Formula; Space group; Method; Result
Ca2Rh2Ti; P222, no. 16; ML-r2SCAN; Drude plasma frequency 2.54 eV
La4NiN2; Cmcm, no. 63; ML-r2SCAN; Drude plasma frequency 2.51 eV
MnNiBi6; C2/m, no. 12; ML-r2SCAN; Drude plasma frequency 3.11 eV
BaCu3S3; R-3, no. 148; ML-r2SCAN; Drude plasma frequency 2.05 eV
Gd2PtAl6Si4; R-3m, no. 166; ML-r2SCAN; Drude plasma frequency 3.88 eV
Zr2Se; P4/nmm; ML-r2SCAN; Drude plasma frequency 3.21 eV
AgZn2In2; C2/c, no. 15; ML-r2SCAN; Drude plasma frequency 6.94 eV
Sr12Hf3Ru9O31; Cm, no. 8; ML-r2SCAN; Drude plasma frequency 1.28 eV
NdSiC6; P6/mmm, no. 191; ML-r2SCAN, from the Fermi surface; average plasma frequency 5.76 eV
Hf2Co9Te; P4/mmm; ML-r2SCAN; Drude plasma frequency 2.86 eV
HfPd5Bi; P4/mmm, no. 123; ML-r2SCAN; Drude plasma frequency 3.18 eV
Hf2Zn3Ga; Pmm2, no. 25; ML-r2SCAN; Drude plasma frequency 4.12 eV
Nb2NiRh3; Cmmm; ML-r2SCAN; Drude plasma frequency 3.88 eV
ScIn3; I4/mmm, no. 139; ML-r2SCAN; Drude plasma frequency 5.45 eV
Y3Pd2PtIn3; P-62m, no. 189; ML-r2SCAN; Drude plasma frequency 3.74 eV
Sc5P4S; Immm, no. 71; ML-r2SCAN; Drude plasma frequency 3.59 eV